Formula, Symmetry, Method, Formation enthalpy [eV/atom]
orthorhombic C8H24AuClP2, "Cmcm, #63", ML-r²SCAN+rVV10, -0.20
monoclinic Pb2SrS3, "C2/m, #12", ML-r²SCAN+rVV10, -1.27
orthorhombic RuNb5Ta2, "Pmm2, #25", ML-r²SCAN, -0.13
tetragonal Ag3CuY4, "P4/mmm, #123", ML-r²SCAN, -0.29
orthorhombic RhCsF5, "Immm, #71", ML-r²SCAN, -2.19
Cs4InBr5, R-3m, ML-r²SCAN+rVV10, -1.76
orthorhombic MnMoSc, "Imma, #74", ML-r²SCAN, -0.02
ZrVNiIn, F-43m, ML-r²SCAN, -0.28